Values estimated by a neural network for real and hypothetical materials (not calculations).

Formula, Symmetry, Method, Remark, Result
AcMg3Bi3, "R-3, no. 148", ML-r2SCAN+rVV10, -, hole mass 0.38 m_e
In2Ge2S3, "P3m1, no. 156", ML-DFT (r2SCAN), -, electronic permittivity by r2SCAN 9.4
CoSi2 (111)–1L Sb2Te3 interface, -, ML-r2SCAN+rVV10 with HSE06 band edges, this method failed a lab check, electron barrier -0.03 eV
BP (001) contacted by W2B, -, ML-r2SCAN with HSE06 band edges, this method failed a lab check, electron barrier 1.16 eV